# ML estimates for possibly hypothetical materials (not first-principles results)

With ML-r2SCAN+rVV10 with HSE06 band edges, we obtain for a Sc2C(0001) [P-3m1]/SnF3(100) [Fm-3m] Schottky contact (remark: this method failed a lab check) an n-type Schottky barrier height of 0.66 eV.
Calculations on a W(110) [Im-3m]/ScN(100) [Fm-3m] Schottky contact with ML-r2SCAN+rVV10 with HSE06 band edges (remark: this method failed a lab check) yield an n-type Schottky barrier height of -0.06 eV.
With ML-r2SCAN+rVV10 with HSE06 band edges, we obtain for a VN(100) [Fm-3m]/TlBr(110) [Pm-3m] Schottky contact (remark: this method failed a lab check) an n-type Schottky barrier height of -0.28 eV.
With ML-r2SCAN+rVV10 with HSE06 band edges, we obtain for P213 RhSi(100) on Fd-3m C(111) (remark: this method failed a lab check) an n-type Schottky barrier height of 4.33 eV.
With ML-r2SCAN+rVV10 with HSE06 band edges, we obtain for a CoGa(110) [Pm-3m]/CaZn2As2(0001) [P-3m1] Schottky contact (remark: this method failed a lab check) an n-type Schottky barrier height of 0.76 eV.
With ML-r2SCAN+rVV10 with HSE06 band edges, we obtain for a ZrTe3(001) [P2_1/m]/Sb2AsS2(20-1) [C2/m] Schottky contact (remark: this method failed a lab check) an n-type Schottky barrier height of 0.71 eV.
Calculations on a TaN(11-20) [P-6m2]/CdGeAs2(110) [I-42d] Schottky contact with ML-r2SCAN+rVV10 with HSE06 band edges (remark: this method failed a lab check) yield an n-type Schottky barrier height of 0.01 eV.
With ML-r2SCAN+rVV10 with HSE06 band edges, we obtain for a CoSi2(111) [Fm-3m]/SiC(110) [F-43m] Schottky contact (remark: this method failed a lab check) an n-type Schottky barrier height of 0.51 eV.
With ML-r2SCAN+rVV10 with HSE06 band edges, we obtain for a Ti9Se2(010) [Pbam]/MgAl2Se4(0001) [R-3m] Schottky contact (remark: this method failed a lab check) an n-type Schottky barrier height of 0.25 eV.
With ML-r2SCAN+rVV10 with HSE06 band edges, we obtain for a CuAl(11-2) [C2/m]/La2O2S(0001) [P-3m1] Schottky contact (remark: this method failed a lab check) an n-type Schottky barrier height of 1.00 eV.
With ML-r2SCAN+rVV10 with HSE06 band edges, we obtain for I41md NbAs(001) on I-42m Cu2ZnGeS4(001) (remark: this method failed a lab check) an n-type Schottky barrier height of 0.85 eV.
With ML-r2SCAN+rVV10 with HSE06 band edges, we obtain for a NdB6(111) [Pm-3m]/Cu2ZnSiS4(110) [Pmn2_1] Schottky contact (remark: this method failed a lab check; 4f levels left out) an n-type Schottky barrier height of 1.35 eV.
With ML-r2SCAN+rVV10 with HSE06 band edges, we obtain for a TiC(100) [Fm-3m]/AlInN2(010) [Pmc2_1] [wurtzite (10-10)] Schottky contact (remark: this method failed a lab check) an n-type Schottky barrier height of 0.70 eV.
With ML-r2SCAN+rVV10 with HSE06 band edges, we obtain for a MoSi2(001) [I4/mmm]/AlN(11-20) [P6_3mc] Schottky contact (remark: this method failed a lab check) an n-type Schottky barrier height of 2.26 eV.
With ML-r2SCAN+rVV10 with HSE06 band edges, we obtain for a Zn(10-10) [P6_3/mmc]/NbFeSb(100) [F-43m] Schottky contact (remark: this method failed a lab check) an n-type Schottky barrier height of 0.44 eV.
Calculations on a La2BiO2(101) [I4/mmm]/RuSi(110) [P2_13] Schottky contact with ML-r2SCAN+rVV10 with HSE06 band edges (remark: this method failed a lab check) yield an n-type Schottky barrier height of 0.44 eV.
With ML-r2SCAN+rVV10 with HSE06 band edges, we obtain for a Rh(100) [Fm-3m]/Sr2ZnN2(001) [I4/mmm] Schottky contact (remark: this method failed a lab check) an n-type Schottky barrier height of 0.92 eV.
Calculations on a LaH2(111) [Fm-3m]/GeO2(100) [P4_2/mnm] Schottky contact with ML-r2SCAN+rVV10 with HSE06 band edges (remark: this method failed a lab check) yield an n-type Schottky barrier height of -0.19 eV.
Calculations on an YPt3(100) [Pm-3m]/GaAs(110) [F-43m] Schottky contact, fit 4 with ML-r2SCAN+rVV10 with HSE06 band edges (remark: this method failed a lab check) yield an n-type Schottky barrier height of 0.75 eV.
Calculations on a FeCo(110) [Pm-3m]/Mg2V2O7(001) [P-1] Schottky contact with ML-r2SCAN+rVV10 with HSE06 band edges (remark: this method failed a lab check) yield an n-type Schottky barrier height of 0.58 eV.
With ML-r2SCAN+rVV10 with HSE06 band edges, we obtain for a V(111) [Im-3m]/LiO(0001) [P6_3/mmc] Schottky contact (remark: this method failed a lab check) an n-type Schottky barrier height of 2.52 eV.
Calculations on a TmMg(110) [Pm-3m]/Sr3V2O8(01-15) [R-3m] Schottky contact with ML-r2SCAN+rVV10 with HSE06 band edges (remark: this method failed a lab check; 4f levels left out) yield an n-type Schottky barrier height of 0.51 eV.
With ML-r2SCAN+rVV10 with HSE06 band edges, we obtain for a Ti3Se4(10-10) [P6_3/m]/La2Sn2O7(100) [Fd-3m] Schottky contact (remark: this method failed a lab check) an n-type Schottky barrier height of 0.49 eV.
Calculations on Fm-3m Co2FeSi(111) on I-42m NiSi3P4(101) with ML-r2SCAN+rVV10 with HSE06 band edges (remark: this method failed a lab check) yield an n-type Schottky barrier height of 0.46 eV.
Calculations on a Co2B(110) [I4/mcm]/TcAs2(010) [Pnnm] Schottky contact with ML-r2SCAN+rVV10 with HSE06 band edges (remark: this method failed a lab check) yield an n-type Schottky barrier height of 0.25 eV.
Calculations on a Cu(111) [Fm-3m]/InAs(110) [F-43m] Schottky contact with ML-r2SCAN+rVV10 with HSE06 band edges (remark: this method failed a lab check) yield an n-type Schottky barrier height of -0.42 eV.
With ML-r2SCAN+rVV10 with HSE06 band edges, we obtain for a Cu3Au(110) [Pm-3m]/BAs(110) [F-43m] Schottky contact (remark: this method failed a lab check) an n-type Schottky barrier height of 1.42 eV.
Calculations on Fm-3m Pd(111) on Cmce KO(111) with ML-r2SCAN+rVV10 with HSE06 band edges (remark: this method failed a lab check) yield an n-type Schottky barrier height of 3.39 eV.
With ML-r2SCAN+rVV10 with HSE06 band edges, we obtain for Fm-3m LaSb(100) on P42/mnm SnO2(110), fit 2 (remark: this method failed a lab check) an n-type Schottky barrier height of -0.39 eV.
Calculations on a Cu(110) [Fm-3m]/MoS2(0001) [R3m] Schottky contact with ML-r2SCAN+rVV10 with HSE06 band edges (remark: this method failed a lab check) yield an n-type Schottky barrier height of 0.49 eV.
Calculations on a NdSb(100) [Fm-3m]/Ca3V2O8(11-2) [C2/m] Schottky contact with ML-r2SCAN+rVV10 with HSE06 band edges (remark: this method failed a lab check; 4f levels left out) yield an n-type Schottky barrier height of 0.66 eV.
With ML-r2SCAN+rVV10 with HSE06 band edges, we obtain for a Pr(0001) [P6_3/mmc]/KH(110) [Fm-3m] Schottky contact (remark: this method failed a lab check; 4f levels left out) an n-type Schottky barrier height of 0.73 eV.